# Approximate values from a learned model for possibly hypothetical materials (not simulated directly)

tetragonal DyY₂O₄I (P4/mmm), Hf on the Dy site, at the defect's most favorable μ limit | ML-r²SCAN with HSE06 band edges (remark: further charges may be stable) | ΔH_f (E_F = E_VBM + E_g/2) -0.88 eV
GaGeCO6 (P21/c), Ni on C's site, in the growth that favours it most | ML-r²SCAN with HSE06 band edges (remark: further charges may be stable) | ΔH_f (E_F = E_VBM + E_g/2) 2.21 eV
monoclinic TiSnO₄ (Cm), Al on the Sn site, at the defect's most favorable μ limit | ML-r²SCAN with HSE06 band edges (remark: further charges may be stable) | ΔH_f (E_F = E_VBM + E_g/2) 0.46 eV
trigonal Sc₂In₄O₉ (P3̄c1), interstitial H | an ML model of the study of a defect (r²SCAN, against HSE06's band edges) (remark: further charges may be stable) | ΔH_f of the defect at E_F = E_VBM + E_g/2 in its most favorable growth limit 0.16 eV
monoclinic MnCdSiO₄ (Cm), F on the O site, at the defect's most favorable μ limit | ML-r²SCAN with HSE06 band edges (remark: further charges may be stable) | ΔH_f (E_F = E_VBM + E_g/2) 0.05 eV
monoclinic niobium trisulfide (NbS₃) (P2₁/c), Bi on the S site, at the defect's most favorable μ limit | ML-r²SCAN+rVV10 with HSE06 band edges (remark: further charges may be stable) | ΔH_f (E_F = E_VBM + E_g/2) 1.51 eV
monoclinic SnGeTe₂ (Pm), As on the Te site | an ML model of the study of a defect (r²SCAN+rVV10, against HSE06's band edges) (remark: further charges may be stable) | ΔH_f of the defect at E_F = E_VBM + E_g/2 in its most favorable growth limit 0.05 eV
tetragonal Cu₄SiP₈ (I4₁/a), Se on the P site, at the defect's most favorable μ limit | ML-r²SCAN with HSE06 band edges (remark: further charges may be stable) | ΔH_f (E_F = E_VBM + E_g/2) 1.08 eV
CuPt2S4 (P2/m), Cl on S's site, in the growth that favours it most | ML-r²SCAN with HSE06 band edges (remark: further charges may be stable) | ΔH_f (E_F = E_VBM + E_g/2) 0.81 eV
trigonal HgSrMg₂O₂Se₂ (P3m1), O vacancy defect, at the defect's most favorable μ limit | ML-r²SCAN with HSE06 band edges (remark: further charges may be stable) | ΔH_f (E_F = E_VBM + E_g/2) 1.57 eV
orthorhombic Be₂GeS₄ (Pnma), Ge vacancy defect, at the defect's most favorable μ limit | ML-r²SCAN with HSE06 band edges (remark: further charges may be stable) | ΔH_f (E_F = E_VBM + E_g/2) 2.52 eV
MgTiO3 (R3c), interstitial O, in the growth that favours it most | ML-r²SCAN with HSE06 band edges (remark: further charges may be stable) | ΔH_f (E_F = E_VBM + E_g/2) 3.39 eV
orthorhombic barium magnesium fluoride (BaMgF₄) (Cmc2₁), B on the Mg site, at the defect's most favorable μ limit | ML-r²SCAN with HSE06 band edges (remark: further charges may be stable) | ΔH_f (E_F = E_VBM + E_g/2) -0.43 eV
BaTaF7 (Pa-3), Hf on Ta's site, in the growth that favours it most | ML-r²SCAN with HSE06 band edges (remark: further charges may be stable) | ΔH_f (E_F = E_VBM + E_g/2) -0.77 eV
rhombohedral zinc metagermanate (ZnGeO₃) (R3̄), N on the Ge site, at the defect's most favorable μ limit | ML-r²SCAN with HSE06 band edges (remark: further charges may be stable) | ΔH_f (E_F = E_VBM + E_g/2) 6.08 eV
ZnMgS2 (Pna21), S vacancy, in the growth that favours it most | ML-r²SCAN with HSE06 band edges (remark: further charges may be stable) | ΔH_f (E_F = E_VBM + E_g/2) 2.26 eV
monoclinic Zn₄Fe₂Si₂O₁₁ (C2), Fe vacancy defect, at the defect's most favorable μ limit | ML-r²SCAN with HSE06 band edges (remark: further charges may be stable) | ΔH_f (E_F = E_VBM + E_g/2) 3.65 eV
trigonal Mg₃TeSe₂ (P3m1), C on the Se site, at the defect's most favorable μ limit | ML-r²SCAN+rVV10 with HSE06 band edges (remark: further charges may be stable) | ΔH_f (E_F = E_VBM + E_g/2) 3.07 eV
Be2SnSiAs4 (I-4), Zr on Sn's site | an ML model of the study of a defect (r²SCAN, against HSE06's band edges) (remark: further charges may be stable) | ΔH_f of the defect at E_F = E_VBM + E_g/2 in its most favorable growth limit 1.81 eV
orthorhombic Mg₂HgTe₃ (Pnnm), Mg vacancy defect, at the defect's most favorable μ limit | ML-r²SCAN+rVV10 with HSE06 band edges (remark: further charges may be stable) | ΔH_f (E_F = E_VBM + E_g/2) 1.14 eV
Bi2W2O9 (Pbcn), F on O's site, in the growth that favours it most | ML-r²SCAN with HSE06 band edges (remark: further charges may be stable) | ΔH_f (E_F = E_VBM + E_g/2) -0.73 eV
BaAl6Ga3Bi5S22 (P422), S vacancy, in the growth that favours it most | ML-r²SCAN+rVV10 with HSE06 band edges (remark: further charges may be stable) | ΔH_f (E_F = E_VBM + E_g/2) 1.02 eV
Ca2MgS3 (Pnma), interstitial S, in the growth that favours it most | ML-r²SCAN with HSE06 band edges (remark: further charges may be stable) | ΔH_f (E_F = E_VBM + E_g/2) 1.25 eV
ZnSe (P63mc), F on Se's site | an ML model of the study of a defect (r²SCAN, against HSE06's band edges) (remark: further charges may be stable) | ΔH_f of the defect at E_F = E_VBM + E_g/2 in its most favorable growth limit 1.18 eV